Rough figures, taken from calculations and perturbed at random

[approximate r2SCAN meta-GGA] tetragonal strontium titanium trioxide (I4/mcm, #140), oxygen-vacancy-assisted migration of oxygen-site fluorine, q=+3 (remark: The guest and the vacancy have formal charges of one sign, so they may repel, and be kept together only by the definition): migration barrier in all three dimensions = 0.39 eV
[approximate r2SCAN meta-GGA] cuprite red copper oxide (Pn-3m, #224), interstitial nitrogen (N_i) diffusion, q=+1, unpaired electrons: 2: migration barrier in all three dimensions = 1.16 eV
[approximate r2SCAN meta-GGA] BAs (F-43m), Cu migration by the interstitial mechanism, zinc-blende, charge +1: migration barrier in all three dimensions = 0.54 eV
[approximate r2SCAN meta-GGA] 4H-carborundum (P6_3mc, #186), silicon-vacancy-assisted migration of silicon-site nitrogen, q=+1 (remark: In r2SCAN a form with the empty site further from the guest, or the host further rearranged, lies up to 0.9 eV below the lowest compact form; In r2SCAN the search met a form with two or more host atoms on other elements' sites, 7.3 eV under the path's top; The program warned of excitonic_instability at the lowest form or on the highest hop, so an electronic state may not be the lowest; At the highest saddle the closed shell isn't the lowest electronic state): migration energy barrier Em parallel to the (0 0 1) plane = 7.03 eV
[approximate r2SCAN meta-GGA] β-gallium sesquioxide (C2/m, #12), interstitial nickel (Ni_i) diffusion, q=+1, unpaired electrons: 1: Em along [0 1 0] = 0.18 eV
[approximate r2SCAN meta-GGA] fluorite-type nickel disilicide (Fm-3m, #225), interstitial hydrogen (H_i) diffusion (remark: The final single points moved r2SCAN's barrier by +0.24 eV, so it depends on the k-points, or on which electronic state a run finds): migration barrier in all three dimensions = 0.94 eV
[approximate r2SCAN meta-GGA] zircon-type hafnium(IV) silicate (I4_1/amd, #141), interstitial titanium (Ti_i) diffusion, q=+2, unpaired electrons: 2: Em along [0 0 1] = 0.1 eV
[approximate r2SCAN meta-GGA] ZnO (P63mc), P migration by the interstitial mechanism, wurtzite, charge +3 (remark: In r2SCAN a form with the displaced host atom further from the guest, or the host further rearranged, lies up to 0.3 eV below the lowest compact form; At the lowest form or the saddle a carrier is only weakly bound, and spreads over much of the supercell): migration energy barrier Em parallel to the (0 0 1) plane = 1.9 eV
[approximate HSE06 hybrid DFT] orthorhombic yttrium(III) fluoride (Pnma, #62), interstitial bromine (Br_i) diffusion, q=-1: migration energy barrier Em parallel to the (1 0 0) plane = 0.71 eV
[approximate r2SCAN meta-GGA] LaAlO3 (R-3c), B migration by the interstitial mechanism, rhombohedral, charge +3: migration energy barrier Em parallel to the (0 0 1) plane = 1.72 eV
[approximate r2SCAN meta-GGA] rutile germanium(IV) oxide (P4_2/mnm, #136), interstitial palladium (Pd_i) diffusion, q=0: Em along [0 0 1] = 0.03 eV
[approximate HSE06 hybrid DFT] zinc monoselenide, interstitial lanthanum (La_i) diffusion, q=+3: migration barrier in all three dimensions = 0.52 eV